MoP (0001)/ZnAs (001) was studied in ML-r2SCAN+rVV10 with HSE06 band edges (remark: this method failed a lab check), where its electron injection barrier equals 0.76 eV.
Within ML-r2SCAN+rVV10 with HSE06 band edges, WSi2 (001)/RbIO3 (11-20) (remark: this method failed a lab check) is found to have an electron injection barrier of 1.14 eV.
Within ML-r2SCAN+rVV10 with HSE06 band edges, I4/mcm W5Si3(110) on P4mm BaTiO3(100) (remark: this method failed a lab check) is found to have an electron injection barrier of 0.21 eV.
Hf (10-10)/La2TiO5 (001) was studied in ML-r2SCAN+rVV10 with HSE06 band edges (remark: this method failed a lab check), where its electron injection barrier equals 0.70 eV.
Pnma IrSi(010) on I-42d AgAlS2(101) was studied in ML-r2SCAN+rVV10 with HSE06 band edges (remark: this method failed a lab check), where its electron injection barrier equals 1.55 eV.
Within ML-r2SCAN+rVV10 with HSE06 band edges, Al (100)/In2O3 (100) (remark: this method failed a lab check) is found to have an electron injection barrier of -0.50 eV.
R-3m SrSn2As2(0001) on P42/mnm ZrO2(100), fit 2 was studied in ML-r2SCAN+rVV10 with HSE06 band edges (remark: this method failed a lab check), where its electron injection barrier equals 0.66 eV.
HoHg (110)/P (010) was studied in ML-r2SCAN+rVV10 with HSE06 band edges (remark: this method failed a lab check; 4f levels left out), where its electron injection barrier equals 0.20 eV.